Surrogate-model predictions.

ML-r2SCAN+rVV10 with HSE06 band edges run on R-3m NaYS2(0001) on Fd-3m Si(100), fit 2 finished: band offset VBM(NaYS₂) − VBM(Si) = -1.03 eV
ML-r²SCAN run on monoclinic ZrSc₂BaO₆ (100) (C2/m), from the bulk band edges finished: VBM depth below vacuum = 4.22 eV
ML-r²SCAN run on monoclinic Li₁₀ClO₆F₇ (100) (P2₁) finished: specific surface energy = 0.32 J/m²
ML-r2SCAN+rVV10 with HSE06 band edges run on I4/mmm Ba4Sb2O(001) on F-43m GaAs(110) finished: band offset VBM(Ba₄Sb₂O) − VBM(GaAs) = 0.57 eV
ML-r2SCAN+rVV10 run on bilayer TaTeF3 (remark: this method failed a lab check) finished: work of adhesion (Wad) = 0.284 J/m²
ML-r2SCAN+rVV10 with HSE06 band edges run on BeO(101̄0)/SrBi₂Ta₂O₉(100) finished: band offset VBM(BeO) − VBM(SrBi₂Ta₂O₉) = -0.23 eV
ML-r2SCAN+rVV10 run on triclinic In₂AgF₁₂ (P1̄) finished: hole mass = 17.7 mₑ
ML-r²SCAN run on Zr6C3Bi2H4 (R-3m) finished: resistivity ρ at 300 K = 25.3 μΩ-cm